Machine-learning estimates, not calculations

* Cr(100) (Im-3m) on Ga(111) (Cmce): surrogate r2SCAN+rVV10 work of separation per unit area 3.12 J/m2
* NdPt2(111) (Fd-3m) on PbTe(100) (Fm-3m): surrogate r2SCAN+rVV10 (remark: this method failed a lab check: work of separation) work of separation per unit area 1.73 J/m2
* P63/mcm Sc5Ge3(0001) on Fm-3m NiSi2(111): surrogate r2SCAN+rVV10 work of separation per unit area 2.77 J/m2
* I4/mcm CoSn2(101) on Pm-3m TbZn(111): surrogate r2SCAN+rVV10 work of separation per unit area 2.43 J/m2